Surrogate-model predictions

Formula  Functional  Remark  Work of separation W_sep [J/m²]
IrGe(001) (Pnma)/Si2N2O(100) (Cmc21)  ML-r²SCAN+rVV10  this method failed a lab check: work of separation  1.95
Ni3Se2(10-11) (R32)/PdGa(100) (P213)  ML-r²SCAN+rVV10  -  1.39
LaVO4(001) (P21/c)/GaSe(0001) (P-6m2)  ML-r²SCAN+rVV10  -  0.27
Pmmn Ag3Sn(100) on R-3m MoB2(10-14)  ML-r²SCAN+rVV10  -  2.19
P-3m1 PtSe2(0001) on Fd-3m LaRu2(111)  ML-r²SCAN+rVV10  -  1.71
Pnma IrGe(101) on P63/mmc LaSeF(0001)  ML-r²SCAN+rVV10  this method failed a lab check: work of separation  0.94
NbRu(111) (P4/mmm)/Ni3B(001) (Pnma)  ML-r²SCAN+rVV10  -  5.07
P21/c Pt5Se4(001) on Fd-3m TiW(100) [bcc (100)]  ML-r²SCAN+rVV10  -  3.18
FePt(001) (P4/mmm)/HfSi2(021) (Cmcm)  ML-r²SCAN+rVV10  -  4.3
Nb5Si3(110) (I4/mcm)/BaAg5(0001) (P6/mmm)  ML-r²SCAN+rVV10  -  2.54
W2B(211) (I4/mcm)/Co2FeAl(100) (Fm-3m)  ML-r²SCAN+rVV10  -  4.93
HfGe2(010) (Cmcm)/Ca3GeO(121) (Imma)  ML-r²SCAN+rVV10  this method failed a lab check: work of separation  1.42
Cu3Sn(100) (Pmmn)/TaRu(110) (P4/mmm)  ML-r²SCAN+rVV10  -  3.41
HfSi(110) (Pnma)/Cu(111) (Fm-3m)  ML-r²SCAN+rVV10  -  2.76
Pm-3m LaPb3(110) on F-43m TiPtGe(110)  ML-r²SCAN+rVV10  this method failed a lab check: work of separation  2.03
ZrTe(10-10) (P-6m2)/SrPd5(10-10) (P6/mmm)  ML-r²SCAN+rVV10  -  1.74
Zr(0001) in contact with RuB2(210)  ML-r²SCAN+rVV10  this method has passed no lab check, and failed one on pairs that react  4.66
CaBr2(110) (Pnnm)/BaSnF6(11-20) (R-3)  ML-r²SCAN+rVV10  -  0.39
P-4m2 AlInP2(112) [zincblende (110)] on P41212 MgAs4(101)  ML-r²SCAN+rVV10  -  1.05
V3Sb(100) (Pm-3n)/W2C(111) (Pbcn)  ML-r²SCAN+rVV10  -  4.66
Y2C(0001) (R-3m)/YPd3(111) (Pm-3m)  ML-r²SCAN+rVV10  -  2.76
MoO2(100) (P42/mnm)/ScAlN2(110) (Pmc21) [wurtzite (10-10)]  ML-r²SCAN+rVV10  this method failed a lab check: work of separation  2.24
NbIr(110) (P4/mmm)/ZnAs2(100) (P21/c)  ML-r²SCAN+rVV10  this method failed a lab check: work of separation  2.43
CuSe2(010) (Pnnm)/TaB2(10-11) (P6/mmm)  ML-r²SCAN+rVV10  -  1.25
Cmcm HfSi2(010) on Pm-3m NdZn(111)  ML-r²SCAN+rVV10  -  2.97
Pm-3m Ni3Ge(100) on Fm-3m PaAs(100)  ML-r²SCAN+rVV10  -  4.1
V3S(100) (I-42m)/Cu(100) (Fm-3m)  ML-r²SCAN+rVV10  -  2.81
P6/mmm LaZn5(11-21) on I41/a ZrGeO4(001)  ML-r²SCAN+rVV10  this method failed a lab check: work of separation  1.46
Zr3Si(100) (P42/n)/Ca(100) (Fm-3m)  ML-r²SCAN+rVV10  -  1.81
C2/m MnPS3(001) on Fm-3m Cs2GeF6(111)  ML-r²SCAN+rVV10  -  0.22
Pnma PtSi(011) on I4/mmm VNi3(001)  ML-r²SCAN+rVV10  -  3.75
La(111) in contact with HfN(001)  ML-r²SCAN+rVV10  this method has passed no lab check, and failed one on pairs that react  2.28